Values estimated by a neural network for real and hypothetical materials.

Formula & Symmetry & Case & Functional & Remark & Result \\
\hline
a-Ge$_{0.11}$Te$_{0.27}$S$_{0.62}$ & - & - & ML-r²SCAN & a learned potential made the glass & low-frequency dielectric constant 11.5 \\
Ga$_3$In$_2$V$_{10}$Se$_2$S$_3$ & Cmcm & Ga$_{i}$ diffusion, path: the easiest & ML-r²SCAN on a learned potential's paths & - & migration barrier 0.63 eV \\
In0.125Al0.25Ga0.625Sb/In0.25Al0.375Ga0.375Sb on GaSb(001) & - & - & ML-HSE06 with spin–orbit coupling & this method failed a lab check & CBM of In$_{0.25}$Al$_{0.375}$Ga$_{0.375}$Sb relative to In$_{0.125}$Al$_{0.25}$Ga$_{0.625}$Sb 0.11 eV \\
KTa4Sn2PdW10 & Cmcm & - & ML-r²SCAN & - & room-temperature resistivity 41.8 μΩ cm \\
Sc2Be2Ga & Cmmm & (010) surface & ML-RPBE & - & oxygen adsorption energy calculated with the RPBE functional -2.66 eV \\
BaGe$_7$H$_7$C$_5$N$_{19}$ & C2 & - & ML-r²SCAN & - & ion-clamped dielectric constant (r²SCAN) 3.60 \\
MgSrAsF & P4/nmm & Al substitutional on Mg (Al$_{Mg}$) & ML-HSE06 & further charges may be stable & transition level ε(0/+) measured from the VBM 2.28 eV \\
Ti$_3$Ge & P6$_3$/mmc & Ti vacancy (Va$_{Ti}$) diffusion, path: the easiest & ML-r²SCAN on a learned potential's paths & - & migration barrier 0.84 eV \\